Machine-learning estimates, not calculations

| crystal | space group | system | theory | result |
|---|---|---|---|---|
| hafnium orthosilicate | I4_1/amd, No. 141 | Sn_Si–Al_Hf | estimated HSE06 | complex binding energy ((Al_Hf–Sn_Si)^{×} from Al_Hf^{×} + Sn_Si^{×}, energy released on pairing) 0.55 eV |
| m-zirconium oxide | - | P_O–In_Zr | ML-estimated HSE06 | complex binding energy (Fermi level at the host's own trapped hole's level, energy released on pairing) 1.24 eV |
| 4H-silicon carbide | P6_3mc, No. 186 | C_i–Ga_C | estimated HSE06 | complex binding energy ((Ga_C–C_i)′ from Ga_C′ + C_i^{×}, energy released on pairing) 0.82 eV |
| zinc-blende GaAs | F-43m | Cu on Ga's site next to interstitial C | ML-estimated HSE06 | complex binding energy ((Cu_Ga–C_i)′ from Cu_Ga′ + C_i^{×}, energy released on pairing) 0.94 eV |
| gallium(III) nitride | - | Ni_i–Ag_Ga | estimated HSE06 | complex binding energy ((Ag_Ga–Ni_i)′ from Ag_Ga′′ + Ni_i^{•}, energy released on pairing) 1.74 eV |
| ordered Hf0.5Zr0.5O2 | Pc, No. 7 | Co_i–N_O, modeled as an ordered alloy | estimated HSE06 | complex binding energy ((N_O–Co_i)′ from N_O′ + Co_i^{×}, energy released on pairing) 0.28 eV |
| 2H-WSe2 | P63/mmc | C on W's site next to Mg on W's site | ML-predicted HSE06 | complex binding energy ((C_W–Mg_W)^{×} from C_W^{×} + Mg_W^{×}, energy released on pairing) 1.11 eV |
| β-gallia | C2/m, No. 12 | Te_O–Li_Ga | ML-estimated HSE06 | complex binding energy (neutral pair from neutral constituents, energy released on pairing) 3.12 eV |
| 2H-tungsten disulphide | P6_3/mmc, No. 194 | V_W–W_S | estimated HSE06 | complex binding energy ((W_S–V_W)′′ from W_S^{×} + V_W′′, energy released on pairing) 1.59 eV |
| silicon | - | F_i–Pd_Si | estimated HSE06 | complex binding energy (EF at midgap, energy released on pairing) 0.81 eV |
| alpha-Al2O3 | R-3c | Be on Al's site next to Be on Al's site | ML-estimated HSE06 | complex binding energy ((Be_Al–Be_Al)^{×} from Be_Al^{×} + Be_Al^{×}, energy released on pairing) 0.83 eV |
| alpha-stannous oxide | P4/nmm, No. 129 | Y_Sn–Be_Sn | ML-estimated HSE06 | complex binding energy (neutral pair from neutral constituents, energy released on pairing) 0.64 eV |
| rutile stannic oxide | - | Ta_Sn–Si_Sn | ML-HSE06 | complex binding energy ((Si_Sn–Ta_Sn)^{•} from Si_Sn^{×} + Ta_Sn^{•}, energy released on pairing) 0.21 eV |
| bixbyite In2O3 | Ia-3 | Ca on In's site next to a vacancy of O | ML-predicted HSE06 | complex binding energy ((Ca_In–V_O)^{•} from Ca_In′ + V_O^{••}, energy released on pairing) 1.02 eV |
| monoclinic hafnium dioxide | - | S_O–Mo_Hf | surrogate HSE06 | complex binding energy (EF at the CBM, energy released on pairing) 1.21 eV |
| InGaZnO4 | P2/m | Ca on Ga's site next to Sn on Ga's site, an ordered alloy | ML-estimated HSE06 | complex binding energy (EF at the VBM, energy released on pairing) -0.04 eV |
| calcium fluoride | Fm-3m, No. 225 | Be_i–As_F | ML-predicted HSE06 | complex binding energy ((As_F–Be_i)^{•••••} from As_F^{•••} + Be_i^{••}, energy released on pairing) -1.48 eV |
| C-type scandium(III) oxide | - | Ti_Sc–Li_Sc | ML-estimated HSE06 | complex binding energy ((Li_Sc–Ti_Sc)^{•} from Li_Sc^{×} + Ti_Sc^{•}, energy released on pairing) 0.31 eV |
| alpha-quartz silicon dioxide | P3_221, No. 154 | Si_O–Hf_Si | ML-HSE06 | complex binding energy (neutral pair from neutral constituents, energy released on pairing) 0.33 eV |
| cubic boron nitride | - | Mg_B–Ge_B | surrogate HSE06 | complex binding energy (EF at the VBM, energy released on pairing) 0.17 eV |
| rhombohedral LaAlO3 | R-3c | Sn on La's site next to Y on Al's site | ML-HSE06 | complex binding energy (EF at midgap, energy released on pairing) 0.4 eV |
| ceria (CeO2) | Fm-3m | In on Ce's site next to interstitial H | estimated HSE06 | complex binding energy ((In_Ce–H_i)^{••} from In_Ce^{•} + H_i^{•}, energy released on pairing) 0.41 eV |
| diamond (carbon) | - | Cr_i–Al_C | ML-estimated HSE06 | complex binding energy ((Al_C–Cr_i)^{×} from Al_C′ + Cr_i^{•}, energy released on pairing) 1.91 eV |
| rutile germanium oxide | P4_2/mnm, No. 136 | Te_O–C_Ge | ML-predicted HSE06 | complex binding energy (neutral pair from neutral constituents, energy released on pairing) 1.6 eV |
| diamond-cubic Ge | Fd-3m | O on Ge's site next to interstitial F | ML-predicted HSE06 | complex binding energy ((O_Ge–F_i)^{•} from O_Ge^{••} + F_i′, energy released on pairing) 1.82 eV |
| aluminum nitride | - | Mn_Al–B_Al | ML-estimated HSE06 | complex binding energy ((B_Al–Mn_Al)^{×} from B_Al^{×} + Mn_Al^{×}, energy released on pairing) 0.26 eV |
| β-silicon nitride | P6_3/m, No. 176 | O_i–V_N | ML-predicted HSE06 | complex binding energy ((V_N–O_i)′′′ from V_N′ + O_i′′, energy released on pairing) 0.35 eV |
| rutile titania | P4_2/mnm, No. 136 | C_i–S_O | ML-estimated HSE06 | complex binding energy ((S_O–C_i)^{×} from S_O^{×} + C_i^{×}, energy released on pairing) 0.31 eV |
| magnesia | - | P_Mg–La_Mg | ML-predicted HSE06 | complex binding energy (EF at the VBM, energy released on pairing) -0.81 eV |
| zircon (ZrSiO4) | - | C_i–La_Zr | surrogate HSE06 | complex binding energy (EF at the VBM, energy released on pairing) 1.23 eV |
| zinc-blende ZnSe | F-43m | Cu on Zn's site next to a vacancy of Se | ML-estimated HSE06 | complex binding energy ((Cu_Zn–V_Se)^{•} from Cu_Zn′ + V_Se^{••}, energy released on pairing) 1.19 eV |